Task: estimate the ML-r2SCAN result for Te in Ru at 600 K.
Answer: free energy of segregation to grain boundaries -1.0 eV

Q: What does ML-HSE06 give for the (101̄0) face of barium antimonide (BaSb) (P6̄m2, no. 187) (from the bulk band edges)?
A: The ionization energy is 3.2 eV.

Task: estimate the ML-r2SCAN+rVV10 result for ZnSnO (Cmmm).
Answer: formation energy -0.9 eV/atom

Q: What does ML-r2SCAN with HSE06's shift give for amorphous SiYOxNy (Si:Y = 70:30, O:N = 36:64) (remark: a learned potential made the glass; this method failed a lab check)?
A: The predicted Tauc gap is 4.3 eV.

Task: estimate the ML-r2SCAN+rVV10 with HSE06 band edges result for CoAl(110) on LaScO3(100) (orthorhombic perovskite structure).
Answer: electron barrier 2.3 eV

Q: What does ML-r2SCAN give for intermetallic MgRh₂Ga₂(010) surface (Pmmn, no. 59)?
A: The work function is 4.2 eV.

Task: estimate the ML-HSE06+SOC result for the In₀.₈₇₅Al₀.₁₂₅As₀.₀₆₂₅P₀.₉₃₇₅/In₀.₈₁₂₅Al₀.₁₈₇₅As heterojunction, pseudomorphic on GaAs(001) (remark: this method failed a lab check).
Answer: hole barrier from the first layer into the second -0.5 eV

Q: What does ML-r2SCAN give for the (11-20) surface of Al2BAs3O12 (P63/m)?
A: The surface energy is 0.9 J/m2.

Task: estimate the ML-r2SCAN result for LiBe4V3N8 (P-4) (remark: without LO-TO splitting).
Answer: highest zone-center phonon frequency 951 cm-1

Task: estimate the ML-r2SCAN and r2SCAN+rVV10 result for Ag₂BeSiTe₂S₂ (Cm, no. 8).
Answer: static dielectric constant 10

Q: What does ML-r2SCAN with HSE06 band edges give for the interface between BaSi and GaN(0001) (remark: this method failed a lab check)?
A: The electron barrier is 0.3 eV.

Task: estimate the ML-PBEsol result for intermetallic La₂Rh₃Sn₅ (Cmc2₁, no. 36).
Answer: phonon-limited resistivity at 300 K 68 μΩ cm